RbBa₂IO₆ (R-3), Cl-for-O substitution (ClO) / ML-r2SCAN with HSE06 band edges (remark: further charges may be stable) / transition level above valence band (+1/0) 2.69 eV
CsLuW₂O₈ (P-3m1) / ML-HSE06 hybrid DFT / predicted band gap 6.30 eV
Sr₂In₁₅Cu₃Rh₁₀ (Pnn2) / ML-r2SCAN+rVV10 / plasma frequency 3.29 eV
crystalline HfWN₂/ZrO₂ stack, with 7 interfacial O atoms per nm² / ML-r2SCAN meta-GGA (remark: a learned potential made the glass) / unrelaxed work of separation 4.63 J/m²
MgF₂(100) (P4₂/mnm)/La₂Pd₂O₅(110) (P4₂/m) heterointerface / ML-r2SCAN+rVV10 with HSE06 band edges / valence offset (film less substrate) -5.41 eV
La₂Cu₂O₅ (Pnma) / ML-r2SCAN+U and HSE06 / electronic permittivity 4.70
BaYHgSe₃ (Cmcm), Ba vacancy (VBa), in the growth that favours it most / ML-r2SCAN+rVV10 with HSE06 band edges (remark: further charges may be stable) / formation energy with Fermi level in mid gap 0.38 eV
Zn₀.₈Ca₀.₂O/GaN stack / ML-r2SCAN with hybrid band edges (remark: a learned potential made the glass; this method failed a lab check) / electron barrier -0.38 eV